Machine-learning estimates, not calculations

At the ML-r2SCAN+rVV10 level, Ru(0001) on a MgF2(101) substrate (remark: this method failed a lab check: a work of adhesion's change between two substrates) shows a work of separation W_sep of 0.71 J m-2.
According to ML-r2SCAN+rVV10, Pm-3m BaZrO3(100) on Pa-3 PtAs2(100) has a work of separation W_sep of 0.96 J m-2.